Surrogate-model predictions

Q: What does ML-HSE06 give for Sc on Si's site next to a vacancy of O in zircon (ZrSiO4) (remark: shallow levels aren't counted)?
A: The distance of the +2/+1 level below the conduction band is 6.15 eV.

Q: What does estimated HSE06 give for the nearest-neighbour configuration of substitutional Sn on the Hf site and P substituting for O in monoclinic HfO2 (remark: shallow levels aren't counted)?
A: The charge transition level (+3/-1) below the conduction band minimum is 3.27 eV.

Task: estimate the surrogate HSE06 result for the nearest-neighbour configuration of Al occupying one Zr site and Ca at a site normally held by Hf in Hf0.5Zr0.5O2 in hafnia's polar orthorhombic form, with Hf and Zr in alternate (001) planes (remark: shallow levels aren't counted).
Answer: 0/-1 level below the conduction band minimum 4.5 eV

Q: What does ML-estimated HSE06 give for a complex of F on the C site and the C vacancy in diamond (C) (remark: shallow levels aren't counted)?
A: The E_C − ε(-1/-2) is 0.27 eV.

Task: estimate the estimated HSE06 result for the nearest-neighbour pair of the Nb-on-Ga substitution and one Zn atom in place of a host Ga atom in zinc-blende GaAs (remark: shallow levels aren't counted).
Answer: transition level below conduction band (+1/0) 0.68 eV

Task: estimate the ML-estimated HSE06 result for S on O's site next to Zr on In's site in bixbyite In2O3 in Ia-3 (remark: shallow levels aren't counted).
Answer: charge transition level (+5/+3) below the conduction band minimum 2.04 eV

Task: estimate the ML-HSE06 result for a complex of C in place of one O atom and Sc replacing a Si atom in quartz (SiO2) in P3221 (remark: shallow levels aren't counted).
Answer: transition level below conduction band (-1/-2) 2.18 eV

Q: What does surrogate HSE06 give for Ga on In's site next to a vacancy of In in zinc-blende InP (remark: shallow levels aren't counted)?
A: The -2/-3 level below the conduction band minimum is 0.3 eV.

Task: estimate the surrogate HSE06 result for a single Se atom replacing N directly beside substitutional Nb on the Si site in β-Si3N4 (remark: shallow levels aren't counted).
Answer: distance of the -1/-2 level below the conduction band 0.91 eV

Q: What does ML-predicted HSE06 give for one Al atom in place of a host Ca atom with a single Sc atom replacing Ca as its nearest neighbour in CaF2 in Fm-3m (remark: shallow levels aren't counted)?
A: The charge transition level (+1/0) below the conduction band minimum is 1.57 eV.

Task: estimate the surrogate HSE06 result for Be in place of one Al atom beside Ba in place of one Al atom in α-Al2O3 (remark: shallow levels aren't counted).
Answer: transition level below conduction band (0/-1) 6.32 eV

Q: What does surrogate HSE06 give for a single C atom replacing Ga and an empty P lattice site side by side in zinc-blende GaP (remark: shallow levels aren't counted)?
A: The 0/-1 transition level relative to the CBM (downward) is 0.74 eV.

Q: What does ML-estimated HSE06 give for Ga on W's site next to interstitial O in 2H-WSe2 in P63/mmc (remark: shallow levels aren't counted)?
A: The CBM-referenced depth of ε(0/-1) is 1.15 eV.

Q: What does ML-estimated HSE06 give for an extra, interstitial Co atom beside a vacancy on the O site in β-Ga2O3 (remark: shallow levels aren't counted)?
A: The transition level below conduction band (+4/+3) is 2.43 eV.

Task: estimate the estimated HSE06 result for the nearest-neighbour configuration of one Ni atom in an interstitial position and Al at a site normally held by Zn in zinc-blende ZnTe (remark: shallow levels aren't counted).
Answer: ε(+2/+1) measured down from the conduction band edge 2.11 eV

Task: estimate the surrogate HSE06 result for one Mn atom in an interstitial position immediately neighbouring the Li-on-Al substitution in wurtzite AlN (remark: shallow levels aren't counted).
Answer: +2/+1 transition level relative to the CBM (downward) 4.51 eV

Task: estimate the ML-HSE06 result for interstitial Be next to interstitial H in alpha-SnO in P4/nmm (remark: shallow levels aren't counted).
Answer: transition level below conduction band (+2/+1) 0.1 eV

Q: What does ML-HSE06 give for a complex of a C atom occupying a N site and Mo in place of one Ga atom in wurtzite GaN in P63mc (remark: shallow levels aren't counted)?
A: The E_C − ε(+1/0) is 0.98 eV.

Task: estimate the ML-predicted HSE06 result for Pd at a Si site next to Pd in place of one Si atom in diamond cubic Si (remark: shallow levels aren't counted).
Answer: +1/0 transition level relative to the CBM (downward) 0.87 eV

Task: estimate the ML-estimated HSE06 result for the V_Ge defect adjacent to the V_Ge defect in hexagonal GeO2 (remark: shallow levels aren't counted).
Answer: ε(0/-1) measured down from the conduction band edge 2 eV

Task: estimate the ML-estimated HSE06 result for substitutional F on the O site in the first coordination shell of K at an interstitial site in cubic Y2O3 (remark: shallow levels aren't counted).
Answer: +2/0 transition level relative to the CBM (downward) 1.01 eV

Task: estimate the estimated HSE06 result for interstitial Cu with Ge occupying one B site as its nearest neighbour in c-BN (remark: shallow levels aren't counted).
Answer: charge transition level (+2/0) below the conduction band minimum 2.24 eV

Task: estimate the estimated HSE06 result for In at a Zr site next to a Fe_i interstitial in monoclinic ZrO2 in P21/c (remark: shallow levels aren't counted).
Answer: ε(-1/-2) measured down from the conduction band edge 0.1 eV

Q: What does ML-estimated HSE06 give for S on O's site next to interstitial Ni in orthorhombic Si2N2O (remark: shallow levels aren't counted)?
A: The CBM-referenced depth of ε(+1/0) is 4.18 eV.

Q: What does surrogate HSE06 give for Bi on Ge's site next to interstitial Fe in alpha-Ge (remark: shallow levels aren't counted)?
A: The ε(+2/+1) measured down from the conduction band edge is 0.57 eV.

Task: estimate the ML-HSE06 result for Si at an O site beside S replacing an O atom in hexagonal La2O3 in P-3m1 (remark: shallow levels aren't counted).
Answer: +4/+2 thermodynamic level below the CBM 2.69 eV

Q: What does surrogate HSE06 give for a complex of tin at a carbon site and tin at a silicon site in 4H-SiC (remark: shallow levels aren't counted)?
A: The ε(+1/0) measured down from the conduction band edge is 2.22 eV.

Q: What does ML-HSE06 give for a nearest-neighbor pair of a vacancy on the Ti site and Te at an O site in anatase TiO2 (remark: shallow levels aren't counted)?
A: The +4/+2 transition level relative to the CBM (downward) is 1.71 eV.

Q: What does ML-estimated HSE06 give for a nearest-neighbor pair of C in place of one O atom and Ag in place of one Sn atom in rutile SnO2 (remark: shallow levels aren't counted)?
A: The +2/+1 transition level relative to the CBM (downward) is 0.76 eV.

Task: estimate the surrogate HSE06 result for a single Fe interstitial and an extra Na atom between lattice sites on neighbouring sites in InGaZnO4 in P2/m (an ordered alloy) (remark: shallow levels aren't counted).
Answer: +2/+1 thermodynamic level below the CBM 0.51 eV

Task: estimate the ML-estimated HSE06 result for the nearest-neighbour pair of the Y_Mo substitutional defect and Nb on the Mo sublattice in bulk 2H-MoS2 (remark: shallow levels aren't counted).
Answer: charge transition level (-2/-3) below the conduction band minimum 0.4 eV

Task: estimate the ML-HSE06 result for interstitial Zn next to an extra, interstitial Zn atom in wurtzite ZnO (remark: shallow levels aren't counted).
Answer: +4/+2 thermodynamic level below the CBM 0.54 eV